{"compound": "ScTaNbC6", "space_group": "R3m, #160", "method": "ML-r2SCAN", "room-temperature resistivity [μΩ·cm]": 61}
{"compound": "CoIrSi4", "space_group": "P4/mmm, #123", "method": "ML-r2SCAN", "room-temperature resistivity [μΩ·cm]": 15.1}
{"compound": "NiNb3S6", "space_group": "P6322", "method": "ML-PBEsol", "room-temperature resistivity [μΩ·cm]": 93}
{"compound": "Zr2Au3Sc", "space_group": "P4mm, #99", "method": "ML-r2SCAN", "room-temperature resistivity [μΩ·cm]": 27.6}
{"compound": "Ho2Sc3O6", "space_group": "C2/m, #12", "method": "ML-r2SCAN", "room-temperature resistivity [μΩ·cm]": 36.3}
{"compound": "ErSi12", "space_group": "I4/mmm, #139", "method": "ML-r2SCAN", "room-temperature resistivity [μΩ·cm]": 31.6}
{"compound": "CdNi4Se8", "space_group": "F-43m, #216", "method": "ML-PBEsol", "room-temperature resistivity [μΩ·cm]": 68}
{"compound": "CaCdGe", "space_group": "P-62m, #189", "method": "ML-r2SCAN", "room-temperature resistivity [μΩ·cm]": 68}